Machine-learning estimates for known or invented materials (not simulated directly)

When bilayer CdCl2 is calculated with ML-r2SCAN+rVV10 (remark: this method failed a lab check), the W_sep is 0.181 J/m^2.
When 2L-SrI2(H2O)2 is calculated with ML-r2SCAN+rVV10 (remark: this method failed a lab check), the W_sep is 0.408 J/m^2.
We ran ML-r2SCAN+rVV10 on bilayer MgMoSnO6 (remark: this method failed a lab check) and found that its W_sep is 0.441 J/m^2.
We ran ML-r2SCAN+rVV10 on bilayer Zr2GeSbSe2 (remark: this method failed a lab check) and found that its W_sep is 0.442 J/m^2.
When the 1T-Nb2CS2 homobilayer is calculated with ML-r2SCAN+rVV10 (remark: this method failed a lab check), the W_sep is 0.393 J/m^2.
We ran ML-r2SCAN+rVV10 on 2L-GeAs2S4 (remark: this method failed a lab check) and found that its W_sep is 0.302 J/m^2.
We ran ML-r2SCAN+rVV10 on 2L-Re3Se4Cl (remark: this method failed a lab check) and found that its W_sep is 0.339 J/m^2.
When 2L-Ta3GeTe6 is calculated with ML-r2SCAN+rVV10 (remark: this method failed a lab check), the W_sep is 0.364 J/m^2.
When 2L-VFeS3 is calculated with ML-r2SCAN+rVV10 (remark: this method failed a lab check), the W_sep is 0.344 J/m^2.
We ran ML-r2SCAN+rVV10 on 2L-NiTe (remark: this method failed a lab check) and found that its W_sep is 0.607 J/m^2.
We ran ML-r2SCAN+rVV10 on 2L-LiBrO3 (remark: this method failed a lab check) and found that its W_sep is 0.334 J/m^2.
We ran ML-r2SCAN+rVV10 on 2L-ZrBi2 (remark: this method failed a lab check) and found that its W_sep is 0.425 J/m^2.
When 2L-CuC2Se2O6F6 is calculated with ML-r2SCAN+rVV10 (remark: this method failed a lab check), the W_sep is 0.202 J/m^2.
We ran ML-r2SCAN+rVV10 on 2L-AlSiSe3 (remark: this method failed a lab check) and found that its W_sep is 0.246 J/m^2.
We ran ML-r2SCAN+rVV10 on 2L-CrS2 (remark: this method failed a lab check) and found that its W_sep is 0.387 J/m^2.
We ran ML-r2SCAN+rVV10 on two-layer Mg3Sn2O5(OH)4 (bulk space group 185) (remark: this method failed a lab check) and found that its W_sep is 0.480 J/m^2.
We ran ML-r2SCAN+rVV10 on 2L-SnAs2O4 (remark: this method failed a lab check) and found that its W_sep is 0.355 J/m^2.
When 2L-ScAsS4 is calculated with ML-r2SCAN+rVV10 (remark: this method failed a lab check), the W_sep is 0.239 J/m^2.
We ran ML-r2SCAN+rVV10 on 2L-CrO2F2 (remark: this method failed a lab check) and found that its W_sep is 0.248 J/m^2.
When bilayer CdC4P2F4Cl2 is calculated with ML-r2SCAN+rVV10 (remark: this method failed a lab check), the W_sep is 0.159 J/m^2.
When 2L-Ti2PS2 is calculated with ML-r2SCAN+rVV10 (remark: this method failed a lab check), the W_sep is 0.371 J/m^2.
When 2L-NiI2 is calculated with ML-r2SCAN+rVV10 (remark: this method failed a lab check), the W_sep is 0.228 J/m^2.
When 2L-NbIrTe4 is calculated with ML-r2SCAN+rVV10 (remark: this method failed a lab check), the W_sep is 0.364 J/m^2.
When 2L-LuSrP2Se6 is calculated with ML-r2SCAN+rVV10 (remark: this method failed a lab check), the W_sep is 0.256 J/m^2.